- orthorhombic Ti₃Ho (Imm2): ML-r2SCAN minimum unscreened ħω_p over polarizations 2.0 eV
- tetragonal LaRu₂BP (I4mm): ML-r2SCAN minimum unscreened ħω_p over polarizations 3.3 eV
- Y2Pd9Cu (P4/mmm): ML-r2SCAN minimum unscreened ħω_p over polarizations 2.9 eV
- triclinic Mg₄Zn₂In₃Ni₅Rh₂ (P-1): ML-r2SCAN minimum unscreened ħω_p over polarizations 3.6 eV
- monoclinic Rh₄SbAs₃ (Pm): ML-r2SCAN minimum unscreened ħω_p over polarizations 2.6 eV
- CoTe2RuPb8S4 (P2/m): ML-r2SCAN+rVV10 minimum unscreened ħω_p over polarizations 1.0 eV
- tetragonal Mg₅Ag (P4/mmm): ML-r2SCAN minimum unscreened ħω_p over polarizations 7.1 eV
- monoclinic ErTe₂HAuCl₂ (Pm): ML-r2SCAN+rVV10 minimum unscreened ħω_p over polarizations 0.2 eV
- orthorhombic Au₂Co (Cmmm): ML-r2SCAN minimum unscreened ħω_p over polarizations 4.5 eV
- Y2Sc2NbNi2Sn (R-3m): ML-r2SCAN minimum unscreened ħω_p over polarizations 2.0 eV
- Al7Fe5Pd2Rh4 (P3): ML-r2SCAN minimum unscreened ħω_p over polarizations 3.3 eV
- hexagonal Hf₂MoCo₆ (P6/mmm): ML-r2SCAN minimum unscreened ħω_p over polarizations 2.2 eV